Estimates for ideal, clean interfaces

* Fm-3m Cu(111) on Pa-3 MgSe2(110): ML-estimated r2SCAN+rVV10 (remark: this method failed a lab check: work of separation) work of interfacial separation 1.59 J/m2